(0001)-oriented V2MgO4 surface in P-6m2 by ML-r²SCAN → VBM depth below vacuum 2.81 eV
(211)-oriented SnTl2Se5 surface in I4/mcm by ML-r2SCAN+rVV10 → VBM depth below vacuum 5.07 eV
(10-1)-oriented ZnCa2AsP surface in P2_1/m by ML-r²SCAN → VBM depth below vacuum 3.72 eV
(101)-oriented AuRb3S surface in Pnma by ML-r²SCAN → VBM depth below vacuum 2.94 eV
(100)-oriented Li2B3O4N surface in Cmc2_1 by ML-r²SCAN → VBM depth below vacuum 5.82 eV
NiPtRaS2 in Cmc21, (010) surface by ML-r²SCAN → VBM depth below vacuum 2.37 eV
SrCO3 in P-1, (001) surface by ML-r²SCAN → VBM depth below vacuum 5.82 eV
(001)-oriented CsBC2F8 surface in P2_1/m by ML-r²SCAN → VBM depth below vacuum 8.28 eV
(001)-oriented C15H19NO4S surface in P2_1 by ML-r2SCAN+rVV10 → VBM depth below vacuum 5.47 eV
(01-12)-oriented RbKCs2Se4 surface in R-3m by ML-r2SCAN+rVV10 → VBM depth below vacuum 3.23 eV
Zn4PSe2I in I-42m, (001) surface by ML-r²SCAN → VBM depth below vacuum 5.77 eV
(12-1)-oriented Hf3Li3Rb2KSe9 surface in Pm by ML-r2SCAN+rVV10 → VBM depth below vacuum 4.84 eV
(100)-oriented AuIr3Te2 surface in I4_132 by ML-r2SCAN+rVV10 → VBM depth below vacuum 4.75 eV
ZnH4C4O4 in C2/c, (110) surface by ML-r2SCAN+rVV10 → VBM depth below vacuum 7.35 eV
(11-20)-oriented ordered CdTe0.8Se0.2 surface in R3m by ML-r2SCAN+rVV10 → VBM depth below vacuum 5.62 eV
(310)-oriented AlKTe2 surface in I-42d by ML-r²SCAN → VBM depth below vacuum 4.95 eV
(01-12)-oriented TiCaCl6 surface in R-3 by ML-r²SCAN → VBM depth below vacuum 8.08 eV
(001)-oriented LuPSe4 surface in P-1 by ML-r2SCAN+rVV10 → VBM depth below vacuum 6.17 eV
(331)-oriented OsCuHf17O37 surface in Fdd2 by ML-r²SCAN → VBM depth below vacuum 5.46 eV
(10-14)-oriented AuNaSe2 surface in R-3m by ML-r²SCAN → VBM depth below vacuum 5.35 eV
ZnHgF4 in P21/c, (11-1) surface by ML-r²SCAN → VBM depth below vacuum 8.20 eV
(101)-oriented Ti2ZnSrO6 surface in Cmcm by ML-r²SCAN → VBM depth below vacuum 6.23 eV
(100)-oriented CaTiO3 surface in P2_1/c by ML-r²SCAN → VBM depth below vacuum 6.57 eV
HfMoSe4Cl2 in C2, (001) surface by ML-r2SCAN+rVV10 → VBM depth below vacuum 6.04 eV